SrGaSiS4N5 in P21, (100) surface by ML-r²SCAN → surface energy 0.50 J/m2
Ca7H4I2Cl8 in P4mm by ML-r²SCAN → mean electron mass 1.02 m_e
WS2 monolayer/VN(100) by ML-r²SCAN+rVV10 with HSE06 band edges (remark: this method failed a lab check) → electron barrier 0.30 eV
C6H16AuBF4N4 in C2/c, (100) surface by ML-r²SCAN+rVV10 → ionization energy 5.25 eV
hexagonal BaIn(BO3)F2 in P-62c by ML-r²SCAN → electronic permittivity 2.88
tetragonal Na5TlGaGeAs5 in P-4m2 by ML-r²SCAN+rVV10 → mean electron mass 0.179 m_e
amorphous Ti0.42C0.34N0.24 (ρ = 2.970 g/cm³) by ML-r²SCAN+rVV10 (remark: a learned potential made the glass) → Young's modulus 345 GPa
cubic Ir in Fm-3m, dilute Mg solute by ML-r²SCAN → heat of solution from its element -0.77 eV
amorphous BNH (atomic ratio B:N:H = 66:2:32, ρ = 1.470 g/cm³) by ML-r²SCAN+rVV10 (remark: a learned potential made the glass) → Young's modulus 80 GPa
tetragonal Y2Zn6Th2O6S7 in P-4m2 by ML-r²SCAN → static permittivity 14.8
orthorhombic Y3CuZn in Cmcm by ML-r²SCAN → plasma frequency 2.69 eV
amorphous Si53Fe32Al15 oxide by ML-r²SCAN (remark: a learned potential made the glass) → static dielectric constant 6.11